A fitted model's guesses for materials that may not exist (not first-principles results)

compound	space group	theory	E_form [eV per atom]
La2SeS2	Immm	ML-r2SCAN+rVV10	-2.37
Ir2TaGa	I4/mmm	ML-r2SCAN meta-GGA	-0.62
Zn13Tl3	Cmmm	ML-r2SCAN meta-GGA	0.12
Rb2UI2Br4	I4/mmm, tetragonal	ML-r2SCAN+U	-1.72